In0.5Ga0.5Sb/In0.75Al0.25As on In0.25Al0.75Sb(001) | ML-HSE06+SOC (remark: this method failed a lab check) | hole barrier from the first layer into the second 0.52 eV
junction between In0.25Ga0.75As0.75Sb0.25 and CdS1−xTex (x = 0.25) on a (110) InP substrate | ML-HSE06+SOC (remark: this method failed a lab check) | hole barrier from the first layer into the second 0.92 eV
Al0.375Ga0.625As/Al0.6875Ga0.3125P on GaAs(001) | ML-HSE06+SOC (remark: this method failed a lab check) | hole barrier from the first layer into the second 0.51 eV
Al0.375Ga0.625As/Al0.6875Ga0.3125As0.625P0.375 on AlAs0.6875P0.3125(001) | ML-HSE06+SOC (remark: this method failed a lab check) | hole barrier from the first layer into the second 0.39 eV